Surrogate-model predictions

film of hexagonal Zr<sub>5</sub>Ge<sub>3</sub>(10-10) on cubic Ir<sub>2</sub>P(110) by surrogate r2SCAN+rVV10 => W<sub>sep</sub> 4.4 J/m^2
film of cubic Ca(111) on tetragonal TiAl(001) by surrogate r2SCAN+rVV10 => W<sub>sep</sub> 1.9 J/m^2
P-3m1 PtSe2(0001) on Fm-3m Ni(111) by surrogate r2SCAN+rVV10 => W<sub>sep</sub> 2 J/m^2
P63/mmc Zn(0001) on Pm-3m SrMg(111) by surrogate r2SCAN+rVV10 => W<sub>sep</sub> 1.5 J/m^2
film of tetragonal NbP(101) on rhombohedral PtTe(0001) by surrogate r2SCAN+rVV10 => W<sub>sep</sub> 1.1 J/m^2
Pmn21 Cu2MgSiS4(010) on Cmcm CsCuO(110) by surrogate r2SCAN+rVV10 => W<sub>sep</sub> 0.3 J/m^2
film of orthorhombic BaAg<sub>2</sub>(011) on SnSe(100) (Pnma) by surrogate r2SCAN+rVV10 (remark: this method failed a lab check: work of separation) => W<sub>sep</sub> 0.9 J/m^2
film of tetragonal NbP(103) on hexagonal AlB<sub>2</sub>(0001) by surrogate r2SCAN+rVV10 => W<sub>sep</sub> 2.6 J/m^2
film of cubic SrTl(100) on trigonal Ag<sub>2</sub>F(01-11) by surrogate r2SCAN+rVV10 => W<sub>sep</sub> 2.7 J/m^2
Cmcm CrB(010) on I4/mmm WSi2(001) by surrogate r2SCAN+rVV10 => W<sub>sep</sub> 4.8 J/m^2
NiAl(110) in contact with Mg-ended KMgF<sub>3</sub>(001) by surrogate r2SCAN+rVV10 (remark: this method failed a lab check: a work of adhesion's change between two substrates) => W<sub>sep</sub> 0.6 J/m^2
Im-3m Li(110) on P6/mmm YSi2(11-20) by surrogate r2SCAN+rVV10 => W<sub>sep</sub> 1.5 J/m^2
film of rhombohedral TeO<sub>3</sub>(01-12) on cubic K<sub>3</sub>AuO(110) by surrogate r2SCAN+rVV10 => W<sub>sep</sub> 1.7 J/m^2
Pnma Co2Si(001) on Pmmn Ag3Sn(001) by surrogate r2SCAN+rVV10 => W<sub>sep</sub> 2.4 J/m^2
film of cubic NbRh<sub>3</sub>(100) on tetragonal AlInP<sub>2</sub>(100) [zincblende (110)] by surrogate r2SCAN+rVV10 (remark: this method failed a lab check: work of separation) => W<sub>sep</sub> 3.6 J/m^2
film of cubic TiIr<sub>3</sub>(110) on trigonal BaMg<sub>2</sub>P<sub>2</sub>(0001) by surrogate r2SCAN+rVV10 (remark: this method failed a lab check: work of separation) => W<sub>sep</sub> 3.2 J/m^2